Values estimated by a neural network (not calculations):

Ca7FeCl12 in R-3 / ML-r2SCAN+rVV10 / distance to the next valence band of its spin: 0.06 eV
WNiSnO₆ in P4₂nm / ML-r2SCAN+U / distance to the next valence band of its spin: 0.01 eV
Na₂BaMnIn₂P₂O₁₀H₂F₄ in P1̄ / ML-r2SCAN+U / distance to the next valence band of its spin: 0.16 eV
GeV₄O₁₂ in P1 / ML-r2SCAN+U / distance to the next valence band of its spin: 0.07 eV